Estimates, from a fitted model

# ML-estimated volume per atom [Å³]; ML-estimated formation enthalpy [eV/at.]; ML-estimated Debye temperature Θ_D [K]
Ta6O: 16.37 -0.58 255
Mg0.05Fe0.95CO3 [R-3c]: 9.79 -1.60 520
VH4I4O6F: 16.86 -0.95 187
Li0.94Na0.06EuH3: 11.02 -0.61 444
Cs4AgPS6O2F6: 24.5 -1.77 145
Sr3LaH9PdClO: 14.04 -1.09 325
CsKF3: 21.0 -2.53 187
KPdNbS3: 22.0 -1.07 215
Cs3Ag3Mo2O6F6: 17.87 -2.06 174
TbC2Pd: 13.71 -0.42 400
LaSn2Ir2: 21.1 -0.69 208
LiZnP2HBrO7: 12.45 -2.16 382
TmAu6Ge6: 18.73 -0.19 192
PtTlSe: 22.9 -0.32 154
AgClF10 [P21/c]: 14.48 -1.06 172
GaP3N3Cl9: 25.1 -0.84 181
LuRhGe0.8Si0.2: 17.55 -1.01 297
TaCuAgO3: 13.06 -1.79 283
Ba5Na2W3O15 [P63mc]: 14.53 -2.83 334
Na4Ce2Mo5S15: 20.9 -1.25 274
Li3MoPO7 [C2/m]: 11.21 -2.41 454
CdGaAgF6: 13.68 -2.35 279
Cs2NaRhF6: 16.86 -2.65 273
CsHoC2O6: 14.81 -2.40 297